Estimated by a model fitted to DFT

surrogate r2SCAN+rVV10 run on SrMg2N2(0001) on CaSO4(001) finished: separation work = 0.56 J m-2